{"formula": "AuO4P", "sg": "C2/c, no. 15", "xc": "ML-r2SCAN", "high-frequency dielectric constant ε∞ (r2SCAN)": 3.73}
{"formula": "Cu6Fe3Ga2S16Sn3", "sg": "P321, no. 150", "xc": "ML-r2SCAN and PBEsol+U", "optical permittivity ε_opt": 12.3}
{"formula": "Ba4Fe2O7", "sg": "Cmcm, no. 63", "xc": "ML-HSE06", "optical permittivity ε_opt": 4.06}
{"formula": "Ag2HfSiO5", "sg": "P1", "xc": "ML-HSE06", "optical permittivity ε_opt": 3.85}
{"formula": "O4WZn", "sg": "P-1, no. 2", "xc": "ML-r2SCAN", "optical permittivity ε_opt": 3.62}
{"formula": "Ag2MoO19Si4Sr4", "sg": "P2, no. 3", "xc": "ML-HSE06", "optical permittivity ε_opt": 3.80}
{"formula": "H3ILiN", "sg": "Cmc21, no. 36", "xc": "ML-r2SCAN", "high-frequency dielectric constant ε∞ (r2SCAN)": 2.82}
{"formula": "Sr7VBi3PO7", "sg": "Cc", "xc": "ML-HSE06", "optical permittivity ε_opt": 6.69}
{"formula": "BaNi3Se4", "sg": "P2, no. 3", "xc": "ML-r2SCAN", "high-frequency dielectric constant ε∞ (r2SCAN)": 11.7}
{"formula": "CaO7Ti2Zr", "sg": "C2/c, no. 15", "xc": "ML-HSE06", "optical permittivity ε_opt": 4.05}
{"formula": "C32H26O8", "sg": "P-1, no. 2", "xc": "ML-HSE06", "optical permittivity ε_opt": 3.02}
{"formula": "CsBiPb2O7", "sg": "P63/mmc", "xc": "ML-r2SCAN and r2SCAN+rVV10", "optical permittivity ε_opt": 4.50}
{"formula": "Si5O9Te", "sg": "P21", "xc": "ML-r2SCAN", "optical permittivity ε_opt": 2.61}
{"formula": "O13P5Rb2", "sg": "I4mm, no. 107", "xc": "ML-HSE06", "optical permittivity ε_opt": 2.24}
{"formula": "Ge2O7Tb2", "sg": "C2/m, no. 12", "xc": "ML-HSE06", "optical permittivity ε_opt": 3.16}
{"formula": "SrCaMn2O5", "sg": "P4/mmm", "xc": "ML-HSE06", "optical permittivity ε_opt": 4.76}
{"formula": "As2MgZn2", "sg": "P-3m1, no. 164", "xc": "ML-r2SCAN", "optical permittivity ε_opt": 12.5}
{"formula": "Au4K2O4S2Se6Zn9", "sg": "Pc, no. 7", "xc": "ML-HSE06", "optical permittivity ε_opt": 5.26}
{"formula": "Ba7CaIr2O12", "sg": "R32, no. 155", "xc": "ML-HSE06", "optical permittivity ε_opt": 4.47}
{"formula": "Na2O5Se2", "sg": "P21/m, no. 11", "xc": "ML-r2SCANh", "optical permittivity ε_opt": 2.69}
{"formula": "Al2Ca3O6", "sg": "I4/mmm, no. 139", "xc": "ML-HSE06", "optical permittivity ε_opt": 3.24}
{"formula": "GeLi2S3SeZn", "sg": "Cm, no. 8", "xc": "ML-r2SCAN", "high-frequency dielectric constant ε∞ (r2SCAN)": 4.94}
{"formula": "NaLaFeTeO6", "sg": "P21", "xc": "ML-HSE06", "optical permittivity ε_opt": 3.92}
{"formula": "As2Na5O15Ta3", "sg": "R3c, no. 161", "xc": "ML-HSE06", "optical permittivity ε_opt": 3.55}